Estimates, from a fitted model

For each compound: ML-estimated bulk modulus B [GPa]; ML-estimated energy of formation [eV/atom]; ML-estimated maximum zone-centre phonon frequency [cm⁻¹]
FeTi(OH)6: 68 -1.6 2980
SbW2: 180 0.14 239
Rb0.5Cs0.5MnF3: 59 -3.0 418
CdMnO3: 192 -1.7 659
CaP2 (I4/mmm): 51 -0.9 450
BaLa: 15.1 -0.03 90.4
LuAlAu2: 124 -0.78 218
Fe0.752Cu0.188O: 159 -1.5 631
barium metatantalate (BaTa2O6): 133 -3.2 902
KBaFeSi2O7: 73 -2.8 1063
BaH4N2: 24.3 -0.55 3699
Na3YAl2O6: 85 -3.0 798
VTeS4: 25.3 -0.46 472
Sr2AlAg2F11: 63 -3.0 616
Na2As2Rh: 37.0 -0.51 309
CdSi2Ni7: 181 -0.36 392
MnN4IO4: 16.5 -0.29 1888
SrIr4Sb12: 106 -0.42 211
Rh3C (Pnma): 264 0.00 571
B5H6As3Br: 17.9 -0.13 2712
K1.94Cs0.06Sn2O3: 27.2 -1.6 665
Mg3Zr2C3O12: 112 -2.7 1387
Hf3BTe3: 66 -0.9 493
Tm2W2O7: 177 -2.9 724
B13S2: 179 -0.41 1049
Ba2CaCu2(BiO4)2: 65 -1.9 629
Fe2.6325Cr0.2925Ca0.081Mg0.069Al1.9Si3O12 (Ia-3d): 179 -2.8 1031
Tm3HfRh3O11: 193 -2.7 714
Ba1.5K0.5YCu3O6.85: 109 -2.0 593
Cs2CoS2O6: 33.8 -1.7 1044
monoclinic La2MnPdO6 (P2_1/c): 150 -2.7 647
monoclinic CaH4WO6 (C2/c): 46.8 -1.9 2501